1. Fr2VBr2Cl4 (I4/mmm): ML-r2SCAN+U+rVV10 shifted to the HSE06 gap ideal solar cell efficiency for a 0.5 μm thick absorber with direct absorption only 12 %
2. BaSb2O6 (P-31m), K on Ba's site, in the growth that favours it most: ML-r2SCAN with HSE06 band edges (remark: further charges may be stable) formation energy in the -1 charge state with the Fermi level at the valence band maximum 3.2 eV
3. rhombohedral Ti9Mn4Fe5Pd6Ru6 (R3): ML-r²SCAN ε′(633 nm) 5
4. Ti10RhPt3 (P63/mmc): ML-r²SCAN elastic stiffness C44 59 GPa
5. Ti5GaSn2 (I4/mcm): ML-r²SCAN mean sound velocity vm 3.5 km/s
6. monoclinic RbZn4(BO3)3 (P2/c), at a temperature of 300 K: ML-r²SCAN median mean free path of heat carriers 12 nm
7. orthorhombic V10Ge2Mo3Ru4Pt24 (Amm2): ML-r²SCAN total magnetic moment per atom 0.00 μ_B/atom
8. orthorhombic N2Al2P (Pmmn): ML-r²SCAN solar absorptivity of the opaque material 69 %
9. monoclinic NaSr8NbVIn3O8 (C2/m): ML-r²SCAN (remark: probably metallic, and in good metals electrons carry most of the heat) minimum lattice thermal conductivity κ_min 0.75 W/m-K
10. rhombohedral Mg2Co3In2 (R-3m): ML-r²SCAN solar absorptivity of the opaque material 43 %
11. cubic InSc5O8 (F-43m): ML-HSE06 estimated minimum direct band gap 3.0 eV
12. triclinic Ca2UO2(PO4)2 (P-1): ML-r²SCAN zero-point energy (ZPE) 82 meV per atom